Machine-learning estimates, not calculations

[estimated r2SCAN] 4H-SiC, Ti interstitial [+3]: kinetic barrier to long-range diffusion = 2.67 eV
[surrogate HSE06] α-Al2O3, first-neighbour pair formed by the Ag_Al substitutional defect and the H interstitial (remark: shallow levels aren't counted): thermodynamic charge transition level (-1/-3) from the valence band = 6.47 eV
[ML-predicted HSE06] wurtzite ZnO, Li_i defect as a nearest neighbour of Al at a site normally held by Zn: binding energy with pair and constituents neutral = -0.59 eV
[ML-estimated HSE06] monoclinic HfO2 [P21/c], Si_O-N_i pair: binding energy (positive if they attract) (Si_O(-2) + N_i(-3) → Si_O–N_i(-5)) = -0.71 eV